Properties predicted by machine learning for known or invented materials

Li4Sn3WSe9S (No. 33) by ML-r2SCAN+rVV10 => average linear thermal expansion coefficient at 300 K 15 ×10⁻⁶ K⁻¹
TiTa3B8 (P21/m) by ML-r2SCAN, quasi-harmonic to first order => α_V/3 at 300 K (r2SCAN) 6 ×10⁻⁶ K⁻¹